Q: What does ML-r²SCAN give for La11Mn4Zn9 (Cmcm)?
A: The plasma frequency is 1.80 eV.

Q: What does ML-r²SCAN give for BaYb2Zn5Sn2Pd4 (#139)?
A: The plasma frequency is 3.52 eV.

Task: estimate the ML-r²SCAN result for HfLa12Al3 (#123).
Answer: plasma frequency 2.74 eV

Task: estimate the ML-r²SCAN result for ReIr (P-6m2).
Answer: plasma frequency 6.54 eV